At the ML-r2SCAN+U level, Cs2NaPuF6 (Fm-3m) (remark: without LO-TO splitting) shows an ω_max(Γ) of 433 cm⁻¹.